Surrogate-model predictions

## wurtzite AlN, P in place of one N atom next to an Y atom occupying an Al site
surrogate HSE06 results
binding energy of the +4 complex: 1.19 eV